Estimates, from a fitted model

For each compound: ML-estimated elastic constant C11 [GPa]; ML-estimated formation enthalpy [eV/atom]; ML-estimated thermal conductivity λ [W/(m K)]; ML-estimated volume per atom [Å³]
Ag0.4Ge0.6 is 110 0.09 20.2 18.7
Mg1 Pt2 is 260 -0.60 42.7 15.9
Sn2 Ti1 is 170 -0.34 27.3 21
BaSr3As2H2O10 is 110 -2.44 1.48 14.0
Nb0.8Mo0.2 (Im-3m) is 280 -0.06 50 17.4
Zn0.95Mg0.05Te is 67 -0.62 6.6 28
Rb0.99K0.01C3 is 50 0.12 7.8 21
Sn0.76Ge0.24O2 (P42/mnm) is 300 -1.97 37.9 11.2
Mn0.9Fe0.1 (P6/mmm) is 170 -0.05 8.1 12.5
Cd1 I2 O9 Sr3 is 110 -1.86 0.86 15.7
Rh3Si5Al7W3 is 320 -0.54 9.3 14.3
Be1 F6 Mo1 is 45 -2.93 3.62 13.2
Mo1 Sn1 Te2 is 80 -0.24 3.43 27